Estimated by a model fitted to DFT

According to ML-predicted HSE, Pd migration by the interstitial mechanism in La2O3 (P-3m1) (hexagonal, charge 0) has a migration barrier of 0.69 eV.

According to ML-estimated r²SCAN, diffusion of interstitial Fe in bixbyite diindium trioxide (neutral charge state) has a migration barrier of 0.83 eV.

According to ML-HSE, the complex formed by an Al vacancy and an interstitial K atom (V(Al)–Kᵢ) in alpha-aluminum(III) oxide (No. 167) (remark: shallow levels aren't counted) has a (+1/0) thermodynamic transition level above the valence band edge of 0.98 eV.

At the estimated HSE level, Cd on Hf's site next to Ta on Hf's site in monoclinic HfO2 (P21/c) (remark: shallow levels aren't counted) shows a (0/−1) thermodynamic transition level below the conduction band edge of 4.76 eV.

At the ML-predicted HSE level, the complex formed by Zn incorporated on the Mo sublattice and a S vacancy (Zn(Mo)–V(S)) in molybdenite (moly disulfide) (No. 194) (remark: shallow levels aren't counted) shows a (−1/−2) thermodynamic transition level above the valence band edge of 0.96 eV.

At the ML-predicted HSE level, Na on B's site next to interstitial Cl in h-BN (P63/mmc) shows a binding energy Eb ((Na(B)–Clᵢ)⁺¹ formed from Na(B)⁰ + Clᵢ⁺¹, energy released on pairing) of 2.02 eV.

At the ML-r²SCAN level, diffusion of interstitial Pd in tetragonal zirconium(IV) oxide (neutral charge state) shows a migration barrier of 1.23 eV.

At the ML-estimated HSE level, Cl on O's site next to Se on O's site in anatase TiO2 (I41/amd) shows a binding energy Eb ((Cl(O)–Se(O))⁺¹ formed from Cl(O)⁺¹ + Se(O)⁰, energy released on pairing) of 0.04 eV.

At the surrogate HSE level, the complex formed by Ba incorporated on the Ga sublattice and Lu incorporated on the Ga sublattice (Ba(Ga)–Lu(Ga)) in wurtzite gallium mononitride shows a binding energy Eb ((Ba(Ga)–Lu(Ga))⁰ formed from Ba(Ga)⁰ + Lu(Ga)⁰, energy released on pairing) of 0.14 eV.

According to estimated HSE, Mn on Hf's site next to a vacancy of O in HfSiO4 (I41/amd) has a binding energy Eb ((Mn(Hf)–V(O))⁺³ formed from Mn(Hf)⁺¹ + V(O)⁺², energy released on pairing) of -0.43 eV.

At the ML-HSE level, the complex formed by Mg incorporated on the Cu sublattice and Re incorporated on the Cu sublattice (Mg(Cu)–Re(Cu)) in cuprite red copper oxide (remark: shallow levels aren't counted) shows a (+2/+1) thermodynamic transition level above the valence band edge of 0.83 eV.

According to ML-estimated HSE, Si on W's site next to interstitial Li in 2H-WS2 (P63/mmc) has a binding energy Eb (EF at the VBM, energy released on pairing) of 0.34 eV.

According to ML-predicted HSE, diffusion of interstitial N in rutile germanium(IV) oxide (3+ charge state) has a migration barrier of 1.31 eV.

According to surrogate HSE, the complex formed by Zn incorporated on the Mg sublattice and an interstitial Cr atom (Zn(Mg)–Crᵢ) in rock-salt magnesium monoxide has a binding energy Eb ((Zn(Mg)–Crᵢ)⁺³ formed from Zn(Mg)⁰ + Crᵢ⁺³, energy released on pairing) of 0.44 eV.

According to ML-HSE, the complex formed by N incorporated on the P sublattice and an In vacancy (N(P)–V(In)) in cubic indium monophosphide (No. 216) has a binding energy Eb (neutral pair from neutral constituents, energy released on pairing) of 0.16 eV.

According to estimated r²SCAN, vacancy-mediated Zr diffusion on the Si sublattice in 4H-carborundum (4+ charge state) has a migration barrier of 4.1 eV.

At the ML-predicted r²SCAN level, diffusion of interstitial F in bcc elemental tantalum shows a migration barrier of 0.74 eV.

At the ML-estimated HSE level, the complex formed by Li incorporated on the Zr sublattice and Zn incorporated on the Hf sublattice (Li(Zr)–Zn(Hf)) in hafnium zirconate (No. 7) (an ordered alloy) shows a binding energy Eb (Fermi level at the host's own trapped hole's level, energy released on pairing) of 1.06 eV.

According to ML-estimated HSE, the complex formed by a Mg substitutional and an interstitial Cl atom (Mg(C)–Clᵢ) in cubic diamond (carbon) has a binding energy Eb (EF at the VBM, energy released on pairing) of 2.82 eV.

According to ML-HSE, Hf on Ga's site next to a vacancy of Zn in InGaZnO4 (P2/m) (an ordered alloy) (remark: shallow levels aren't counted) has a (+1/0) thermodynamic transition level above the valence band edge of 0.82 eV.

At the ML-HSE level, the complex formed by an As substitutional and an interstitial Co atom (As(Si)–Coᵢ) in diamond cubic elemental silicon (remark: shallow levels aren't counted) shows a (+1/0) thermodynamic transition level above the valence band edge of 0.85 eV.

At the ML-predicted HSE level, the complex formed by Ag incorporated on the Zn sublattice and Sr incorporated on the Zn sublattice (Ag(Zn)–Sr(Zn)) in zinc-blende ZnS shows a binding energy Eb ((Ag(Zn)–Sr(Zn))⁻¹ formed from Ag(Zn)⁻¹ + Sr(Zn)⁰, energy released on pairing) of 0.04 eV.

At the ML-HSE level, the complex formed by Ba incorporated on the Ga sublattice and Zn incorporated on the Ga sublattice (Ba(Ga)–Zn(Ga)) in gallium(III) antimonide-I (remark: shallow levels aren't counted) shows a (−1/−2) thermodynamic transition level above the valence band edge of 0.22 eV.

At the surrogate HSE level, the complex formed by Cl incorporated on the O sublattice and P incorporated on the O sublattice (Cl(O)–P(O)) in wurtzite zinc monoxide (No. 186) shows a binding energy Eb ((Cl(O)–P(O))⁰ formed from Cl(O)⁺¹ + P(O)⁻¹, energy released on pairing) of 0.46 eV.